Values estimated by a neural network (not simulated directly).

Formula; Symmetry; Method; Reflectance below the gap
SrNa2KBr5; No. 15; ML-hybrid DFT (HSE06); 0.0599